Estimated by a model fitted to DFT

| compound | theory | remark | work of separation [J m-2] |
|---|---|---|---|
| Im-3m Nb(100) on P3121 Te(10-10) | estimated r2SCAN+rVV10 | this method failed a lab check: work of separation | 3.62 |
| LaRh(001) grown on Bi2Al4O9(010) | estimated r2SCAN+rVV10 | this method failed a lab check: work of separation | 1.3 |
| FeP2(101) grown on MgBe2N2(10-11) | estimated r2SCAN+rVV10 | - | 0.93 |
| AuSn(10-11) grown on ZrRu(100) | estimated r2SCAN+rVV10 | - | 3.27 |
| CaPtO3(011) grown on K3Sb(10-11) | estimated r2SCAN+rVV10 | - | 1.35 |
| Pt(111) grown on CoSi2(110) | estimated r2SCAN+rVV10 | - | 4.56 |
| Os(0001) grown on BaHI(001) | estimated r2SCAN+rVV10 | this method failed a lab check: work of separation | 0.63 |
| Nb5Se4(100) grown on ZnTe(110) | estimated r2SCAN+rVV10 | this method failed a lab check: work of separation | 0.22 |
| P42/mnm IrO2(100) on P4/mmm MnPd(101) | estimated r2SCAN+rVV10 | - | 3.23 |
| Ti3Al(10-10) grown on TbHg(110) | estimated r2SCAN+rVV10 | - | 2.94 |
| TiAlN2(001) [rock salt (100)] grown on Nb2GaC(10-10) | estimated r2SCAN+rVV10 | - | 1.94 |
| R3m NiS(11-20) on I41/amd Mo2N(100) | estimated r2SCAN+rVV10 | - | 2.44 |